1. amorphous La-Mg (24 at.% Mg, balance La): ML-r2SCAN (remark: a learned potential made the glass; the modulus is about 15% above a fully relaxed glass's) modulus of elasticity in tension 28.7 GPa
2. V2OF8 [P2/c]: ML-r2SCAN+rVV10 effective mass of electrons 18.6 m_0